MnAlP (No. 62), aluminum–manganese anti-site defect pair, charge: 0
functional: ML-r2SCAN
energy to exchange two nearby atoms: 1.6 eV

Gd2Tm2TeSeO4 (No. 186)
functional: ML-r2SCAN
electronic permittivity: 6.0

Na (110)/SnO (001)
functional: ML-r2SCAN+rVV10 with HSE06 band edges
electron barrier: -0.6 eV

Gd2Cr2O9 (P21/c), (11-1) surface
functional: ML-r2SCAN+U
surface energy: 0.5 J/m²

C6H8GdNO9S (No. 2)
functional: ML-r2SCAN+rVV10
energy of formation: -1.1 eV per atom

Ti2Co9Ni9Sn2(001) surface (No. 2)
functional: an ML model of the study of adsorption in HSE06 (starting from r2SCAN's structures)
adsorption energy of OH by HSE06: 0.1 eV

amorphous titanium zirconium hafnium silicon oxide (Zr/(Ti+Zr+Hf+Si) = 0.32, Hf/(Ti+Zr+Hf+Si) = 0.17, Si/(Ti+Zr+Hf+Si) = 0.04)
functional: ML-r2SCAN+rVV10
remark: a learned potential made the glass
density: 5.4 g/cm³

Zr2Si contact to 3C-SiC (100)
functional: ML-r2SCAN with HSE06 band edges
remark: this method failed a lab check
electron barrier: 0.5 eV

amorphous Al68Ta29Si3 oxide
functional: ML-r2SCAN
remark: a learned potential made the glass
predicted gap with tail states: 3.9 eV

Ni3AlTe2 (No. 194)
functional: ML-r2SCAN
resistivity at 300 K: 23 μΩ cm

Pt (001)/TeO2 (101)
functional: ML-r2SCAN+rVV10 with HSE06 band edges
electron barrier: 2.1 eV

Li2Se (110) deposited on SrP (10-10)
functional: ML-r2SCAN+rVV10 with HSE06 band edges
valence offset (film less substrate): -2.0 eV

W2Ga3(10-14) surface (No. 166)
functional: ML-r2SCAN+rVV10
work function: 4.5 eV

In5Bi12Te8Pd2Au3(100) surface (No. 51)
functional: ML-r2SCAN
surface energy: 0.3 J/m²

CrAu5 (No. 164), neutral missing Au atom, gold chemical potential at its upper limit
functional: ML-r2SCAN
defect formation energy: 0.5 eV

ZnIn2SnN4(110) surface (No. 31)
functional: ML-RPBE
adsorption energy of N by RPBE: 2.1 eV

Y11Si10 (No. 62)
functional: ML-r2SCAN
energy of formation: -0.9 eV per atom

Fm-3m TaC(100) on R-3m RbLuS2(0001), fit 2
functional: ML-r2SCAN+rVV10 with HSE06 band edges
remark: this method failed a lab check
electron barrier: 3.0 eV

Y3Pt2Ga9(012) surface (No. 71)
functional: ML-RPBE
adsorption energy of H by RPBE: -0.2 eV

Ru3ZnGaAl (No. 99)
functional: ML-r2SCAN
shear modulus: 103 GPa

Ni (001)/Cu2O (111)
functional: ML-r2SCAN+rVV10 with HSE06 band edges
electron barrier: 1.0 eV

Cs3K(BF4)4(113) surface (No. 115)
functional: ML-r2SCAN
surface energy: 0.2 J/m²

Ti2Rh2SbAs (Pm)
functional: ML-r2SCAN
remark: without LO-TO splitting
top optical phonon: 271 cm⁻¹

SrHfO3 (001)/Sc2O3 (110) stack
functional: ML-r2SCAN+rVV10
remark: this method failed a lab check
work of separation: 1.9 J/m²